ML estimates for real and hypothetical materials (not first-principles results)

[ML-r2SCAN] monoclinic Sc3Pd4Mn2 (C2/m): ε2 at 1 eV excluding the intraband (Drude) term = 34
[ML-r2SCAN+rVV10 and r2SCAN] orthorhombic CsDySiSe4 (P212121): dimensionless Fröhlich hole–phonon coupling constant = 3
[ML-r2SCAN] monoclinic Ca3Cu4Si4 (C2/m): ρ0λ product = 15 ×10⁻¹⁶ Ω m²
[ML-r2SCAN] tetragonal Mg2NiCu4Pt (P4/mmm): real part of the relative permittivity at 633 nm = -11